Estimated by a model fitted to DFT

As₂S₃(010) (P2₁/c)/GeTe(111) (Fm-3m) stack / ML-r²SCAN+rVV10 / ideal work of separation (W_sep): 0.31 J m-2
Pm-3m TiRu(100) on I4/mmm Ca4As2O(001) / ML-r²SCAN+rVV10 (remark: this method failed a lab check: work of separation) / ideal work of separation (W_sep): 1.98 J m-2
P63/mmc Ru(10-11) on Pm-3n V3Ge(110) / ML-r²SCAN+rVV10 / ideal work of separation (W_sep): 5.77 J m-2
TiSi₂(010) (Fddd)/Ta₂Se(001) (P4/nmm) stack / ML-r²SCAN+rVV10 / ideal work of separation (W_sep): 0.59 J m-2
P63/mmc Hf2S(10-10) on Fm-3m Ir(100) / ML-r²SCAN+rVV10 / ideal work of separation (W_sep): 4.55 J m-2
IrO₂(101) with a V(110) overlayer / ML-r²SCAN+rVV10 (remark: this method has passed no lab check, and failed one on pairs that react) / separation work: 6.3 J m-2
RuB₂(100) (Pmmn)/HfRu(111) (Pm-3m) stack / ML-r²SCAN+rVV10 / ideal work of separation (W_sep): 5.03 J m-2
RuAl(110) (Pm-3m)/Ti₂GaC(0001) (P6₃/mmc) stack / ML-r²SCAN+rVV10 / ideal work of separation (W_sep): 5.11 J m-2
Ta(110) (Im-3m)/BiSe₂(10-1) (C2/m) stack / ML-r²SCAN+rVV10 (remark: this method failed a lab check: work of separation) / ideal work of separation (W_sep): 3.34 J m-2
Fm-3m YH2(110) on Fm-3m TiC(100) / ML-r²SCAN+rVV10 / ideal work of separation (W_sep): 1.83 J m-2
Zr₃Te(110) (I-4)/CdCN₂(01-12) (R-3m) stack / ML-r²SCAN+rVV10 (remark: this method failed a lab check: work of separation) / ideal work of separation (W_sep): 2.7 J m-2
P-3m1 Ta2C(01-11) on P42/mnm IrO2(101) / ML-r²SCAN+rVV10 / ideal work of separation (W_sep): 4.3 J m-2
Cr₂AlC(0001) (P6₃/mmc)/Hf(0001) (P6₃/mmc) stack / ML-r²SCAN+rVV10 / ideal work of separation (W_sep): 4.96 J m-2
I4/m Nb4N5(001) on I4/mmm VNi3(001) / ML-r²SCAN+rVV10 / ideal work of separation (W_sep): 3.36 J m-2
ZrSi(010) (Cmcm)/Nb₅Se₄(110) (I4/m) stack / ML-r²SCAN+rVV10 / ideal work of separation (W_sep): 1.42 J m-2
Cr₅B₃(001) (I4/mcm)/La₄Ti₃O₁₂(10-14) (R-3) stack / ML-r²SCAN+rVV10 (remark: this method failed a lab check: work of separation) / ideal work of separation (W_sep): 1.86 J m-2
Ibam Ti6Ge5(010) on P4/mmm NbIr(110) / ML-r²SCAN+rVV10 / ideal work of separation (W_sep): 3.97 J m-2
V₃B₂(100) (P4/mbm)/ZnAl₂Te₄(100) (I-4) stack / ML-r²SCAN+rVV10 (remark: this method failed a lab check: work of separation) / ideal work of separation (W_sep): 1.92 J m-2
NbAs(101) (I4₁md)/Cs(100) (Im-3m) stack / ML-r²SCAN+rVV10 / ideal work of separation (W_sep): 1.41 J m-2
La(001) on HfO2(001) (baddeleyite structure) / ML-r²SCAN+rVV10 (remark: this method failed a lab check: a work of adhesion's change between two substrates) / separation work: 2.16 J m-2
Fe(110) (Im-3m)/LuTaO₄(010) (P2/c) stack / ML-r²SCAN+rVV10 (remark: this method failed a lab check: work of separation) / ideal work of separation (W_sep): 1.07 J m-2
Pnma Cr3C(010) on P63/mmc Sr(10-11) / ML-r²SCAN+rVV10 / ideal work of separation (W_sep): 2.3 J m-2
Co₂B(110) (I4/mcm)/TiSb₂(101) (I4/mcm) stack / ML-r²SCAN+rVV10 / ideal work of separation (W_sep): 3.52 J m-2
LaNi₂(100) (Fd-3m)/Ba₂HfS₄(001) (I4/mmm) stack / ML-r²SCAN+rVV10 (remark: this method failed a lab check: work of separation) / ideal work of separation (W_sep): 1.35 J m-2
IrF₃(01-12) (R-3c)/LaFeO₃(110) (Pnma) stack / ML-r²SCAN+rVV10 / ideal work of separation (W_sep): 2.11 J m-2
Fd-3m LuIr2(111) on Pm-3m PrCd(100) / ML-r²SCAN+rVV10 / ideal work of separation (W_sep): 3.8 J m-2
RbAu(110) (Pm-3m)/K₃AuO(110) (Pm-3m) stack / ML-r²SCAN+rVV10 / ideal work of separation (W_sep): 0.42 J m-2
NbPd₃(001) (I4/mmm)/TlInS₂(0001) (P6₃/mmc) stack / ML-r²SCAN+rVV10 (remark: this method failed a lab check: work of separation) / ideal work of separation (W_sep): 0.99 J m-2
AlF₃(01-12) (R-3c)/AuI(001) (P4₂/ncm) stack / ML-r²SCAN+rVV10 / ideal work of separation (W_sep): 0.2 J m-2
NdGa₂(0001) (P6/mmm)/KBiS₂(11-20) (R-3m) stack / ML-r²SCAN+rVV10 (remark: this method failed a lab check: work of separation) / ideal work of separation (W_sep): 1.88 J m-2
Sn-terminated Zr₂SnC(0001) with a Cu(111) overlayer / ML-r²SCAN+rVV10 (remark: this method has passed no lab check, and failed one on pairs that react) / separation work: 2.67 J m-2
Pt₂Si(100) (I4/mmm)/RuAs₂(001) (Pnnm) stack / ML-r²SCAN+rVV10 (remark: this method failed a lab check: work of separation) / ideal work of separation (W_sep): 2.48 J m-2